Estimated by a model fitted to DFT

According to estimated r2SCAN+rVV10, Pt2Ge(10-10) grown on V3Sb(100) has a separation work of 4.32 J m⁻².
According to estimated r2SCAN+rVV10, MnIr(110) grown on monoclinic MoTe2(001) has a separation work of 1.55 J m⁻².
According to estimated r2SCAN+rVV10, Pm-3n Mo3Ge(111) on P6/mmm YbSi2(11-20) has a separation work of 3.56 J m⁻².
According to estimated r2SCAN+rVV10, LiZn(110) grown on SrF2(110) (remark: this method failed a lab check: work of separation) has a separation work of 1.08 J m⁻².
According to estimated r2SCAN+rVV10, ZnV2O6(001) grown on GaF3(10-14) has a separation work of 0.79 J m⁻².
According to estimated r2SCAN+rVV10, VTc(100) grown on BaBiO3(111) (remark: this method failed a lab check: work of separation) has a separation work of 4.05 J m⁻².
According to estimated r2SCAN+rVV10, Ba2Nb5O9(001) grown on MgAl2O4(100) (remark: this method failed a lab check: work of separation) has a separation work of 1.81 J m⁻².
At the estimated r2SCAN+rVV10 level, Ti(10-11) grown on LaZn5(10-10) shows a separation work of 3.39 J m⁻².